# Machine-learning estimates for possibly hypothetical materials (not first-principles results)

Compound, Theory, Remark, Unrelaxed work of adhesion [J/m2]
largely disordered MgSr on top of a-HfO2, ML-DFT-r2SCAN, a learned potential made the glass, 2.57
Pd3Ni on amorphous ZrO2, ML-DFT-r2SCAN, a learned potential made the glass, 1.44
"largely disordered AgRe on top of a-HfO2, with 7 interfacial O atoms per nm²", ML-DFT-r2SCAN, a learned potential made the glass, 2.38
crystalline Ta3VN4 on top of a-HfSiO4, ML-DFT-r2SCAN, a learned potential made the glass, 0.75
Re3Pt on top of a-ZrO2, ML-DFT-r2SCAN, a learned potential made the glass, 2.37
HfRe on top of a-SiO2, ML-DFT-r2SCAN, a learned potential made the glass, 2.88
"crystalline TiWC2 on top of a-ZrO2, with 4.5 interfacial O atoms per nm²", ML-DFT-r2SCAN, a learned potential made the glass, 3.48
AgIr on amorphous Al2O3, ML-DFT-r2SCAN, a learned potential made the glass, 0.67
Y3Zr on amorphous SiO2, ML-DFT-r2SCAN, a learned potential made the glass, 3.52
crystalline Hf3WC4 on amorphous HfO2, ML-DFT-r2SCAN, a learned potential made the glass, 2.05
"largely disordered LaNb on top of a-ZrO2, with 2 interfacial O atoms per nm²", ML-DFT-r2SCAN, a learned potential made the glass, 4.24
Nb3Mo on top of a-SiO2, ML-DFT-r2SCAN, a learned potential made the glass, 2.20
Rh3Fe on amorphous Al2O3, ML-DFT-r2SCAN, a learned potential made the glass, 1.42
Re3Nb on top of a-Al2O3, ML-DFT-r2SCAN, a learned potential made the glass, 2.61
crystalline Ni3Nb on top of a-HfO2, ML-DFT-r2SCAN, a learned potential made the glass, 2.91
"largely disordered Zr3Ba on top of a-HfSiO4, with 7 interfacial O atoms per nm²", ML-DFT-r2SCAN, a learned potential made the glass, 2.37
"AlNb on top of a-Al2O3, with 2 interfacial O atoms per nm²", ML-DFT-r2SCAN, a learned potential made the glass, 2.08
crystalline NiPt on top of a-ZrO2, ML-DFT-r2SCAN, a learned potential made the glass, 1.45
HfAu on top of a-HfSiO4, ML-DFT-r2SCAN, a learned potential made the glass, 2.00
Sc3Ti on amorphous ZrO2, ML-DFT-r2SCAN, a learned potential made the glass, 5.01
Ga3Mn on top of a-Al2O3, ML-DFT-r2SCAN, a learned potential made the glass, 0.61
PtSi on top of a-HfO2, ML-DFT-r2SCAN, a learned potential made the glass, 1.87
Sr3Pt on top of a-SiO2, ML-DFT-r2SCAN, a learned potential made the glass, 2.36
largely disordered BaLa on amorphous HfO2, ML-DFT-r2SCAN, a learned potential made the glass, 2.97
Pt3La on amorphous HfO2, ML-DFT-r2SCAN, a learned potential made the glass, 2.49
NbSr on amorphous Al2O3 with 7 O/nm² between them, ML-DFT-r2SCAN, a learned potential made the glass, 2.23
NiRe on top of a-ZrO2, ML-DFT-r2SCAN, a learned potential made the glass, 2.26
V3Pt on top of a-SiO2, ML-DFT-r2SCAN, a learned potential made the glass, 1.64
crystalline Zr3Ta on top of a-HfSiO4, ML-DFT-r2SCAN, a learned potential made the glass, 3.10
crystalline Sc3Pd on amorphous HfO2, ML-DFT-r2SCAN, a learned potential made the glass, 4.27
RhTa on top of a-HfO2, ML-DFT-r2SCAN, a learned potential made the glass, 2.95
"crystalline MoAlC2 on top of a-Al2O3, with 4.5 interfacial O atoms per nm²", ML-DFT-r2SCAN, a learned potential made the glass, 2.42